Neural-network predictions for known or invented materials

Formula & Theory & Remark & Conduction band offset (CBO, Zr0.6Ta0.4O2.2 relative to Si) [eV] \\
\hline
amorphous Zr0.6Ta0.4O2.2 on Si & ML-r2SCAN with hybrid band edges & a learned potential made the glass; this method failed a lab check & 0.86 \\